Estimated by a model fitted to DFT

With estimated r2SCAN+rVV10, we obtain for a film of tetragonal Hf3Si2 (110) on cubic LaCd (111) a work of separation of 2.9 J/m².

Calculations on a film of hexagonal LaZn5 (11-21) on rhombohedral Al2O3 (01-12) with estimated r2SCAN+rVV10 (remark: this method failed a lab check: work of separation) yield a work of separation of 1.2 J/m².

Calculations on a film of rhombohedral PdCoO2 (0001) on chalcopyrite CuBS2 (103) with estimated r2SCAN+rVV10 (remark: this method failed a lab check: work of separation) yield a work of separation of 2.3 J/m².

With estimated r2SCAN+rVV10, we obtain for a film of α2-Ti3Al (10-10) on tetragonal ZrSiS (001) a work of separation of 2.2 J/m².

Calculations on a film of monoclinic As2Te3 (100) on tetragonal LaCuOSe (101) with estimated r2SCAN+rVV10 yield a work of separation of 0.6 J/m².

With estimated r2SCAN+rVV10, we obtain for P4/mmm Ba2Nb5O9(001) on Pnma Nb2C(201) a work of separation of 2.9 J/m².

With estimated r2SCAN+rVV10, we obtain for a film of fcc Pd (111) on SnSe (100) [Pnma] (remark: this method failed a lab check: work of separation) a work of separation of 1.8 J/m².

With estimated r2SCAN+rVV10, we obtain for a film of cubic TmAu (110) on cubic NiAl (110) a work of separation of 2.7 J/m².

With estimated r2SCAN+rVV10, we obtain for a film of cubic KTaO3 (110) on cubic ZnS (110) a work of separation of 0.9 J/m².

With estimated r2SCAN+rVV10, we obtain for a film of tetragonal Nb4N5 (100) on tetragonal NbAs (101) a work of separation of 2 J/m².

Calculations on Sr (111) on Al2O3 (11−20) (corundum type) with estimated r2SCAN+rVV10 (remark: this method failed a lab check: a work of adhesion's change between two substrates) yield a work of separation of 1.3 J/m².

With estimated r2SCAN+rVV10, we obtain for Pm-3m BaZrO3(100) on Fm-3m MgSe(100) a work of separation of 0.8 J/m².

With estimated r2SCAN+rVV10, we obtain for a film of rhombohedral Ni3Se2 (01-12) on monoclinic As2Te3 (001) (remark: this method failed a lab check: work of separation) a work of separation of 0.3 J/m².

Calculations on a film of fcc Pb (100) on hexagonal Cd (0001) with estimated r2SCAN+rVV10 yield a work of separation of 0.9 J/m².

With estimated r2SCAN+rVV10, we obtain for a film of L12 ScRh3 (100) on orthorhombic AlInN2 (110) [wurtzite (10-10)] (remark: this method failed a lab check: work of separation) a work of separation of 2.8 J/m².

With estimated r2SCAN+rVV10, we obtain for a film of cubic Ir (111) on perovskite KMgH3 (110) (remark: this method failed a lab check: work of separation) a work of separation of 2.1 J/m².

With estimated r2SCAN+rVV10, we obtain for a film of fcc Au (100) on tetragonal Hf2Si (001) a work of separation of 4.5 J/m².

With estimated r2SCAN+rVV10, we obtain for a film of bcc W (111) on fcc Co (110) a work of separation of 5.1 J/m².

With estimated r2SCAN+rVV10, we obtain for P63/mmc Lu(0001) on Pnma IrGe(001) a work of separation of 4.5 J/m².

With estimated r2SCAN+rVV10, we obtain for a film of rhombohedral AgScO2 (01-12) on monoclinic In2Ge2O7 (010) a work of separation of 1.4 J/m².

With estimated r2SCAN+rVV10, we obtain for a film of trigonal Sb2Te (0001) on cubic HfO2 (111) (remark: this method failed a lab check: work of separation) a work of separation of 0.3 J/m².

With estimated r2SCAN+rVV10, we obtain for a film of rhombohedral LaCuO2 (01-12) on ilmenite-type CaSnO3 (01-12) a work of separation of 1.1 J/m².

Calculations on a film of half-Heusler VFeSb (110) on orthorhombic BaPdS2 (110) with estimated r2SCAN+rVV10 yield a work of separation of 1.2 J/m².

With estimated r2SCAN+rVV10, we obtain for a film of rutile IrO2 (110) on fcc Ni (111) a work of separation of 2.7 J/m².